ML estimates for real and hypothetical materials.

Ir(111) on TiC(110) (rock salt structure) was studied in ML-r2SCAN+rVV10 (remark: this method failed a lab check), where its ideal work of separation equals 5.30 J/m^2.
Mg0.93Hf0.07Ox glass was studied in ML-r2SCAN+rVV10 (remark: a learned potential made the glass), where its elastic modulus equals 129 GPa.